Estimates from a network trained on simulations (not calculations)

Calculations on Fr2NpBr4Cl2 (space group C2/m) with ML-r2SCAN+rVV10 yield a CB1–CB2 separation within the CBM spin channel of 0.03 eV.